Rough figures, taken from calculations and perturbed at random

Crystal & Case & Theory & Remark & Binding energy Eb ((Si_Hf–Ti_Hf)³⁻ from Si_Hf²⁻ + Ti_Hf⁻, positive means attraction) [eV] \\
\hline
monoclinic hafnium oxide & (Si_Hf + Ti_Hf) complex & approximate HSE & some electrons of Si_Hf–Ti_Hf(-3) may be the host's own; some electrons of Si_Hf(-2) may be the host's own & 0.06 \\